Formula & Symmetry & Theory & Result \\
\hline
yttrium bismuth selenide (Y$_3$BiSe$_3$) & R$\bar{3}$ & ML-r2SCAN+rVV10 & enthalpy of formation -1.82 eV/atom \\
monolayer PtTe2 on Co(0001) & - & ML-r2SCAN+rVV10 & unrelaxed separation energy per unit area 1.52 J m-2 \\